ML-DFT-r2SCAN predicts that Be2SnSiN4 in P-4m2, tetragonal (temperature: 300) has a mean lattice thermal conductivity with one isotope of each element at 300 K by the Boltzmann equation in r2SCAN of 60 W/(m K).
ML-r²SCAN+rVV10 predicts that Na7Zn6In7Te14S12 in C2/m (at 300 K) has an isotopically pure lattice thermal conductivity of 0.8 W/(m K).
ML-DFT-r2SCAN gives Na6(SeO4)2ClF in R3m (at 300 K) an isotopically pure lattice thermal conductivity of 1.2 W/(m K).
ML-DFT-r2SCAN gives Ce2MnSe4 in P2_1, monoclinic (temperature: 300) a mean lattice thermal conductivity with one isotope of each element at 300 K by the Boltzmann equation in r2SCAN of 0.9 W/(m K).